- VCrBi2 (space group Pmc21): ML-r2SCAN bulk modulus B 49.7 GPa
- tetragonal PdSnTe2 (space group I-42d, No. 122): ML-r2SCAN predicted band gap 0.00 eV